Task: estimate the ML-r²SCAN result for monoclinic Ag<sub>2</sub>NiZnV (P2<sub>1</sub>/m).
Answer: plasma frequency 3.26 eV

Q: What does ML-r²SCAN give for tetragonal La<sub>2</sub>Pd<sub>4</sub>AlSi<sub>3</sub> (P4/mmm)?
A: The plasma frequency is 4.48 eV.

Task: estimate the ML-r²SCAN result for BaPdAuIn (R3m).
Answer: plasma frequency 5.16 eV

Task: estimate the ML-r²SCAN result for orthorhombic BaLa<sub>2</sub>PdPt<sub>2</sub> (Pnma).
Answer: plasma frequency 2.37 eV

Task: estimate the ML-r²SCAN result for Al3Zn5Fe7Ni5 (P-1).
Answer: plasma frequency 4.22 eV

Q: What does ML-r²SCAN give for tetragonal Y<sub>6</sub>Mg<sub>3</sub>Fe<sub>2</sub>Ni<sub>6</sub>Pt (P4/mmm)?
A: The plasma frequency is 2.92 eV.

Task: estimate the ML-r²SCAN result for cubic Mg<sub>6</sub>Fe<sub>12</sub>Co<sub>4</sub>Si<sub>7</sub> (Fm-3m).
Answer: plasma frequency 1.97 eV

Q: What does ML-r²SCAN give for tetragonal HgNb<sub>7</sub>O<sub>9</sub> (P4/mmm)?
A: The Drude plasma frequency calculated with r2SCAN is 2.94 eV.

Task: estimate the ML-r²SCAN result for Ba3Ag5Ga6 (Immm).
Answer: plasma frequency 3.36 eV

Q: What does ML-r²SCAN give for Sc4Zn5Ga6Au4 (Pnma)?
A: The plasma frequency is 2.96 eV.

Task: estimate the ML-r²SCAN result for tetragonal Sr<sub>2</sub>Pt<sub>4</sub>CuP<sub>3</sub> (P-4m2).
Answer: plasma frequency 4.17 eV

Task: estimate the ML-r²SCAN result for tetragonal CaSb<sub>2</sub>AlSi (P4/nmm).
Answer: plasma frequency 4.62 eV